Surrogate-model predictions

crystal, theory, remark, result
Pm-3m TiIr3(111) on I4/mcm Hf2Si(001), ML-predicted r2SCAN+rVV10, -, interface separation energy 5.21 J/m^2
Fm-3m LaS(100) on Fm-3m CaSe(100), ML-predicted r2SCAN+rVV10, this method failed a lab check: work of separation, interface separation energy 1.31 J/m^2
CuPd(110) on AlF3(10−10) (rhombohedral trifluoride structure), ML-predicted r2SCAN+rVV10, this method failed a lab check: a work of adhesion's change between two substrates, work of interfacial separation per unit area 0.27 J/m^2
rhombohedral NaLuS₂ (101̄4)/tetragonal ZnGa₂Se₄ (100) junction, ML-predicted r2SCAN+rVV10, -, interface separation energy 0.25 J/m^2
cubic CoGa (110)/orthorhombic K₂S₃ (110) junction, ML-predicted r2SCAN+rVV10, this method failed a lab check: work of separation, interface separation energy 0.85 J/m^2
inverse perovskite Ti₃AlN (100)/NaCl-type KI (110) junction, ML-predicted r2SCAN+rVV10, this method failed a lab check: work of separation, interface separation energy 0.45 J/m^2
orthorhombic YSi (001)/rhombohedral KErS₂ (0001) junction, ML-predicted r2SCAN+rVV10, this method failed a lab check: work of separation, interface separation energy 0.26 J/m^2
interface between RuAl (110) and TiO₂ (001) (anatase type), ML-predicted r2SCAN+rVV10, this method failed a lab check: a work of adhesion's change between two substrates, work of interfacial separation per unit area 1.57 J/m^2
orthorhombic WP₂ (010)/TiSi₂ (001) (Fddd) junction, ML-predicted r2SCAN+rVV10, -, interface separation energy 2 J/m^2
cubic ZrRh₃ (111)/face-centered cubic Rh (111) junction, ML-predicted r2SCAN+rVV10, -, interface separation energy 5.25 J/m^2
full-Heusler Co₂FeAl (110)/cubic HfO₂ (110) junction, ML-predicted r2SCAN+rVV10, this method failed a lab check: work of separation, interface separation energy 1.54 J/m^2
monoclinic NbTe₂ (101̄)/Fe2P-type Pd₂Si (112̄1) junction, ML-predicted r2SCAN+rVV10, -, interface separation energy 0.82 J/m^2
tetragonal SrNb₄O₆ (001)/tetragonal Ta₂B (211) junction, ML-predicted r2SCAN+rVV10, -, interface separation energy 2.09 J/m^2
orthorhombic CuSe₂ (101)/CuAu-I-type MnPt (001) junction, ML-predicted r2SCAN+rVV10, -, interface separation energy 2.95 J/m^2
orthorhombic Pd₃B (110)/orthorhombic MgTi₂O₅ (001) junction, ML-predicted r2SCAN+rVV10, this method failed a lab check: work of separation, interface separation energy 1.45 J/m^2
tetragonal Pt₂Si (112)/tetragonal CuGaSe₂ (101) junction, ML-predicted r2SCAN+rVV10, this method failed a lab check: work of separation, interface separation energy 1.32 J/m^2
face-centered cubic Pt (100)/trigonal TiSe₂ (0001) junction, ML-predicted r2SCAN+rVV10, -, interface separation energy 1.54 J/m^2
MAX-phase Ti₂GaN (0001)/6H SiC (0001)B junction, ML-predicted r2SCAN+rVV10, this method failed a lab check: work of separation, interface separation energy 6.24 J/m^2
hexagonal MoS₂ (0001)/hexagonal K₃P (101̄0) junction, ML-predicted r2SCAN+rVV10, -, interface separation energy 0.48 J/m^2
tetragonal Fe₂B (001)/A15 Nb₃Te (100) junction, ML-predicted r2SCAN+rVV10, -, interface separation energy 4.45 J/m^2
Fm-3m Ni(110) on I4/mcm Mo5Si3(101), ML-predicted r2SCAN+rVV10, -, interface separation energy 4.43 J/m^2
tetragonal TiAl (001)/FeB-type TiB (001) junction, ML-predicted r2SCAN+rVV10, -, interface separation energy 4.69 J/m^2
cubic LuMg (110)/M-LiTa₃O₈ (110) junction, ML-predicted r2SCAN+rVV10, this method failed a lab check: work of separation, interface separation energy 2.42 J/m^2
hexagonal ZrNi₃ (0001)/hexagonal Mg (101̄0) junction, ML-predicted r2SCAN+rVV10, -, interface separation energy 2.67 J/m^2
cubic HfW₂ (100)/trigonal Ta₂C (0001) junction, ML-predicted r2SCAN+rVV10, -, interface separation energy 5.14 J/m^2
body-centered cubic K (111)/hexagonal Cd (0001) junction, ML-predicted r2SCAN+rVV10, -, interface separation energy 0.65 J/m^2
hexagonal Ti (101̄1)/monoclinic Nb₆C₅ (021) junction, ML-predicted r2SCAN+rVV10, -, interface separation energy 5.27 J/m^2
I41/amd TbVO4(100) on Cmcm CaSO4(001), ML-predicted r2SCAN+rVV10, -, interface separation energy 0.89 J/m^2
monoclinic ZrSe₃ (001)/orthorhombic BaSiN₂ (010) junction, ML-predicted r2SCAN+rVV10, -, interface separation energy 0.64 J/m^2
orthorhombic TiSi (210)/tetragonal Mo₂N (001) junction, ML-predicted r2SCAN+rVV10, -, interface separation energy 2.98 J/m^2
triclinic Fe₃Al₂Si₃ (001)/hexagonal WSe₂ (0001) junction, ML-predicted r2SCAN+rVV10, -, interface separation energy 0.83 J/m^2
La(001) on YB-ended YB2(11−21) (aluminium diboride structure), ML-predicted r2SCAN+rVV10, "this method has passed no lab check, and failed one on pairs that react", work of interfacial separation per unit area 2.33 J/m^2